Q: What does ML-r2SCAN give for the (10-1) surface of Cu3NiGe4 (space group P2/m)?
A: The workfunction is 4.58 eV.

Task: estimate the ML-r2SCAN result for the (10-10) surface of Al (space group P63/mmc).
Answer: workfunction 4.15 eV

Task: estimate the ML-r2SCAN result for the (013) surface of VZn4 (space group Fmmm).
Answer: workfunction 4.32 eV

Task: estimate the ML-r2SCAN result for the (100) facet of orthorhombic PrPt2Rh (space group #62).
Answer: workfunction 3.16 eV

Task: estimate the ML-r²SCAN+rVV10 result for the (210) facet of tetragonal NpTe4 (space group #124).
Answer: workfunction 4.71 eV

Q: What does ML-r2SCAN give for the (201) facet of orthorhombic Ta2NbPt2 (space group #65)?
A: The workfunction is 4.56 eV.

Task: estimate the ML-r2SCAN result for the (11-20) surface of Mg2AgAl3 (space group R-3m).
Answer: workfunction 4.08 eV

Q: What does ML-PBEsol give for the (0001) facet of hexagonal Hf7TiZn2P2N4 (space group #194)?
A: The workfunction is 4.36 eV.

Task: estimate the ML-r2SCAN result for the (10-1) facet of monoclinic Mg4Cu9Ag11Br27F18 (space group #11).
Answer: workfunction 6.58 eV

Task: estimate the ML-r2SCAN result for the (113) facet of tetragonal Y2HfIr3 (space group #123).
Answer: workfunction 3.41 eV

Task: estimate the ML-r²SCAN+rVV10 result for the (112) facet of tetragonal TiPd2 (space group #139).
Answer: workfunction 4.11 eV

Task: estimate the ML-r2SCAN result for the (11-1) surface of SnAlGe (space group P2/c).
Answer: workfunction 4.43 eV

Q: What does ML-r2SCAN give for the (211) facet of cubic CaAu (space group #221)?
A: The workfunction is 2.82 eV.

Task: estimate the ML-r2SCAN result for the (301) surface of TaNb4W4 (space group I4/mmm).
Answer: workfunction 4.69 eV

Task: estimate the ML-r2SCAN result for the (101) facet of monoclinic La3Pd2Cu (space group #11).
Answer: workfunction 2.67 eV

Task: estimate the ML-r2SCAN result for the (11-20) facet of rhombohedral Sr2RhP (space group #160).
Answer: workfunction 2.67 eV

Q: What does ML-r2SCAN give for the (130) facet of orthorhombic ZrW14Mo (space group #65)?
A: The workfunction is 4.25 eV.

Q: What does ML-r²SCAN+rVV10 give for the (10-12) facet of trigonal ReSiSn2Te6 (space group #162)?
A: The workfunction is 4.75 eV.

Task: estimate the ML-r2SCAN result for the (102) facet of orthorhombic Ag3Pa (space group #59).
Answer: workfunction 3.84 eV

Q: What does ML-r2SCAN give for the (-124) facet of triclinic Cu5GaO4 (space group #2)?
A: The workfunction is 5.02 eV.

Q: What does ML-r2SCAN give for the (100) facet of orthorhombic Ba3Y4Zn3Si5 (space group #38)?
A: The workfunction is 2.59 eV.

Q: What does ML-r2SCAN give for the (001) facet of monoclinic La2Zn2Ga (space group #12)?
A: The workfunction is 3.04 eV.

Task: estimate the ML-r2SCAN result for the (10-10) facet of hexagonal Ni3Ga2Ge (space group #194).
Answer: workfunction 4.60 eV

Task: estimate the ML-r2SCAN result for the (210) facet of tetragonal Y4CdCuSn2Ge3 (space group #127).
Answer: workfunction 3.86 eV